Estimates, from a fitted model

Columns: ML-estimated dielectric constant; ML-estimated highest zone-center phonon frequency [cm-1]; ML-estimated ΔH_f [eV/atom]; ML-estimated bulk modulus [GPa]; ML-estimated thermal conductivity [W m⁻¹ K⁻¹]
HoTiNbO6 is 25.6 870 -3.37 158 2.14
KHfSN is 18.6 560 -1.65 87 4.09
K₃Hf₇S₅N₇ is 16.1 660 -1.80 91 4.81
KC₂O₄N₂H₈Cl is 4.83 3500 -0.88 16.8 1.14
SmTiNbO₆ is 33.5 860 -3.35 145 2.05